The following values are all machine-learning estimates of the named functional's results, rather than calculations or measurements. Some random noise has been added.

Applied to Ta-terminated Ta₂AlC (0001) covered first with 5.1 atoms of N per square nanometre and then with Ag (001) (remark: this method has passed no lab check, and failed one on pairs that react), ML-r2SCAN+rVV10 gives the interfacial work of separation as 1.9 J m-2.
Within ML-DFT (r2SCAN), the relaxed separation work (lower of the values for leaving the impurity on the film or on the substrate) for Mo (110)/La₂SiO₅ (100) with an amount of Al equivalent to 0.87 ML between film and substrate (remark: not checked against measurements) comes to about 1.0 J m-2.
Applied to Ir (111) on B-terminated VB₂ (0001) with 5.6 atoms/nm² of Cl where the two meet (remark: this method has passed no lab check, and failed one on pairs that react), ML-r2SCAN+rVV10 gives the relaxed work of separation as 0.3 J m-2.
With exchange and correlation described by ML-r2SCAN+rVV10, the work of adhesion (energy per area to part the interface into relaxed surfaces, leaving the impurity where the energy is lower) for Sn-terminated SrSnO₃ (010) covered first with Ti at a dose of 1.0e15 cm^-2 and then with Co (0001) (remark: this method failed a lab check: a work of adhesion's change between two substrates) is 3.4 J m-2.
The interfacial work of separation that ML-DFT (r2SCAN) assigns to Ti-terminated Ti₂AlN (0001) covered first with 9.3e14 atoms/cm² of S and then with Ir (111) (remark: not checked against measurements) is 0.9 J m-2.
System: Ag (001)/quartz-type SiO₂ (0001) with 8.8 S atoms per square nanometre between film and substrate (remark: this method failed a lab check: a work of adhesion's change between two substrates); functional: ML-r2SCAN+rVV10; relaxed work of separation: about 0.38 J m-2.
The predicted relaxed interfacial work of separation for the Ag (111)/Zr-terminated ZrB₂ (0001) interface with O at a coverage of 0.44 ML (remark: this method has passed no lab check, and failed one on pairs that react), using ML-r2SCAN+rVV10, is 1.6 J m-2.
With exchange and correlation described by ML-DFT (r2SCAN), the relaxed interfacial work of separation for AgMg (110) on Mg-terminated MgB₂ (0001) with F at 5.6 atoms per nm² trapped beneath the film (remark: not checked against measurements) is 1.2 J m-2.
Within the ML-r2SCAN+rVV10 approximation, the relaxed separation work (lower of the values for leaving the impurity on the film or on the substrate) for Cu (111) on La₂SiO₅ (100) with 3/4 ML of H between them (remark: this method failed a lab check: a work of adhesion's change between two substrates) takes the value 0.7 J m-2.
What does ML-DFT (r2SCAN) give for the relaxed adhesion energy (work per area to split the interface, minimized over which surface keeps the impurity) of ZrC (110) coated with Cu (001), with a sheet density of 6.4e14 Zr atoms per cm² at the boundary (remark: not checked against measurements)? 3.0 J m-2.
In the case of the Nb (110)/N-terminated Ta₂N (1̄21̄1) junction incorporating an amount of Zr equivalent to 0.92 ML (remark: this method has passed no lab check, and failed one on pairs that react), the work of separation (relaxed, with the impurity staying on whichever surface gives the lower energy) from ML-r2SCAN+rVV10 is 3.68 J m-2.
The entry for the Au (111)/polar orthorhombic hafnia-type ZrO₂ (110) stack with an amount of B equivalent to 0.20 ML between the layers (remark: not checked against measurements) records the ML-DFT (r2SCAN) relaxed separation work as 1.0 J m-2.
The ML-DFT (r2SCAN) value of the interfacial work of separation for the Cr (110)/VC (110) interface with 12.4 atoms/nm² of N (remark: not checked against measurements) is 2.93 J m-2.
System: a film of Tl (0001) on W₂C (111) with 1.2e15 Mn atoms per square centimetre at the interface (remark: not checked against measurements); functional: ML-DFT (r2SCAN); relaxed adhesion energy (work per area to split the interface, minimized over which surface keeps the impurity): about 1.8 J m-2.
Method: ML-DFT (r2SCAN); property: relaxed work of separation; structure: the Mo (110)/β-gallia-type Ga₂O₃ (100) interface with H at a coverage of 0.60 ML (remark: not checked against measurements); value: 0.3 J m-2.
Based on ML-DFT (r2SCAN), the film-substrate work of separation (including relaxation, with the impurity remaining on the surface where it is more stable) for a film of Zn (0001) on Ti-terminated Ti₂AlC (0001) with S at a dose of 1.2e15 cm^-2 at the interface (remark: not checked against measurements) is estimated at about 0.7 J m-2.
What does ML-r2SCAN+rVV10 give for the work of separation of Sb (0001) deposited over 3.8e14 atoms/cm² of O on KMgF₃ (110) (remark: this method failed a lab check: a work of adhesion's change between two substrates)? 0.4 J m-2.
For the Ag (001)/HfSi (111) junction incorporating a sheet density of 1.2e15 Al atoms per cm² (remark: not checked against measurements), we find the ML-DFT (r2SCAN) relaxed separation energy per unit area to be about 2.0 J m-2.
